triclinic Pd3Cu4Sr2Ba3O13 (space group P-1, No. 2) by ML-DFT (r2SCAN) (remark: without LO-TO splitting) → highest zone-center phonon 646 cm⁻¹
tetragonal SnZnCuAgSe4 (space group I-4, No. 82), Sn-site Sb by ML-DD-RSH-CAM (remark: further charges may be stable) → transition level above valence band (0/-1) 1.1 eV
tetragonal PtZrHf2 (space group P4/mmm, No. 123), (113) surface by ML-DFT (PBEsol) → work function 3.8 eV
orthorhombic MgB2C2 (space group P2221, No. 17), C-on-B antisite defect by ML-hybrid DFT (HSE06) (remark: further charges may be stable) → transition level above valence band (+1/0) 1.4 eV
amorphous germanium-tellurium-selenium (52 at.% Ge, 20 at.% Te and 28 at.% Se) by ML-r2SCAN+rVV10 (remark: a learned potential made the glass) → Young's modulus 32 GPa
TiCrMnGa (space group F-43m) by ML-DFT (r2SCAN) → estimated band gap 0.0 eV
tetragonal SnYCuSe4 (space group I-4, No. 82), Sn-site Sb by ML-hybrid DFT (HSE06) (remark: further charges may be stable) → transition level above valence band (0/-1) 1.1 eV
trigonal ZrZnTeO6 (space group P-31c, No. 163), at 300 K by ML-DFT (r2SCAN) → isotopically pure lattice thermal conductivity 2.7 W/(m K)
In-doped Rh at 450 K by ML-DFT (r2SCAN) → free energy of segregation to grain boundaries -0.5 eV
Cu2CdSnTe3S (space group Cm), (010) surface by ML-RPBE → adsorption energy of H by RPBE 0.6 eV
Ba2SrAs4 (space group Fdd2), C on As's site by ML-DD-RSH-CAM (remark: further charges may be stable) → transition level above valence band (0/-1) 1.3 eV
calcium hafnate/YSc0.5Lu0.5O3 heterostructure, (001) orientation, at the in-plane lattice constant of GdScO3 by an ML model of a dielectric-dependent hybrid with spin–orbit coupling (remark: this method failed a lab check) → electron barrier from the first layer into the second 0.7 eV
NH4FrF2 (space group Pnma), Te on F's site by ML-r2SCAN with HSE06 band edges (remark: further charges may be stable) → transition level above valence band (0/-1) 4.3 eV
SmAsO4 (space group I41/a) by ML-G0W0 with spin-orbit coupling (remark: 4f levels left out) → estimated band gap 7.0 eV
orthorhombic Ga2AgY (space group Cmcm, No. 63) by ML-DFT (r2SCAN) → formation energy -0.5 eV per atom
amorphous Hf50Nb31B19 oxynitride with 45% N by ML-DFT (r2SCAN) (remark: a learned potential made the glass) → static dielectric constant 23
Sn3GeP4S12 (space group Pc) by ML-r2SCAN+rVV10 → shear modulus 13 GPa
orthorhombic In2HgSe4 (space group Fddd, No. 70), native Se interstitial, in the growth that favours it most by ML-r2SCAN+rVV10 with HSE06 band edges (remark: further charges may be stable) → formation energy with Fermi level in mid gap 1.0 eV
rhombohedral Fe3Al9Nb2Ge (space group R3m, No. 160), (0001) surface by ML-r2SCAN+rVV10 → work function 4.4 eV
amorphous Zn40.96In6.27Ga0.96O51.81 by ML-r2SCAN+rVV10 (remark: a learned potential made the glass) → formation energy -1.6 eV/atom
monoclinic AlGaMg2 (space group C2/m, No. 12), (510) surface by ML-DFT (r2SCAN) → work function 3.8 eV
cubic Cu (space group Fm-3m, No. 225), Ti as a dilute alloying solute by ML-DFT (r2SCAN) → heat of solution from its element 0.3 eV
cubic Ni2OAl (space group Fm-3m, No. 225), (210) surface by ML-DFT (r2SCAN) → work function 4.5 eV
monoclinic SnZnAg2Se3S (space group Cm, No. 8), neutral vacancy on the S sublattice, S-rich by ML-r2SCAN+rVV10 → formation energy 1.8 eV
hexagonal Fe4GeTe (space group P-62m, No. 189) by ML-DFT (PBEsol) → phonon-limited resistivity at 300 K 56 μΩ cm
amorphous In68Nb32 oxide by ML-DFT (r2SCAN) (remark: a learned potential made the glass) → static dielectric constant 19
tetragonal MgK2GeSe4 (space group I-4, No. 82) by ML-r2SCAN+rVV10 → mean lattice thermal conductivity with one isotope of each element at 300 K by the Boltzmann equation in r2SCAN 0.6 W/(m K)
orthorhombic Mo2O11As2 (space group Pnma, No. 62), Mo-site Hf, in the growth that favours it most by ML-r2SCAN with HSE06 band edges (remark: further charges may be stable) → formation energy with Fermi level in mid gap 3.8 eV
lead metastannate/Sr0.5Pb0.5TiO3 heterostructure, (001) orientation, at the in-plane lattice constant of KNbO3 by an ML model of a dielectric-dependent hybrid with spin–orbit coupling (remark: this method failed a lab check) → hole barrier from the first layer into the second -0.4 eV
tetragonal AuPt4Sc2Ge3 (space group P-4m2, No. 115) by ML-DFT (r2SCAN) → shear modulus 26 GPa
TiTaMoO6 (space group P-31c) by ML-hybrid DFT (HSE06) → electronic permittivity 5.8
monoclinic Y5GeSe5 (space group C2/m, No. 12) by ML-DFT (r2SCAN) → phonon-limited resistivity at 300 K 31 μΩ cm